Estimates, from a fitted model

# ML-estimated Debye temperature θ_D [K]
NdAl4FeGe2 is 400
Ta<sub>4</sub>Co<sub>3</sub>Te<sub>16</sub> is 170
SrAg<sub>2</sub>GeSe<sub>4</sub> is 180
Li<sub>0.88</sub>Nb<sub>3</sub>N<sub>3.76</sub>O<sub>0.24</sub> is 530
Ca0.52Sr0.48Pd3P is 230
Sr2CuTe0.61W0.39O6 is 400
V<sub>2</sub>Cr<sub>2</sub>O is 500
LiCaSb is 300